Estimates, from a fitted model

IIRC the ML-estimated thermal conductivity λ of SnGeMo2O8 is around 4.7 W/(m K). Importantly, the ML-estimated thermal conductivity of BaSiAg2Se4 is 0.76 W/(m K). Exercise 4. Use the fact that the ML-estimated thermal conductivity of tetragonal LaBi2BrO4 (P4/mmm, tetragonal) is 1.55 W/mK.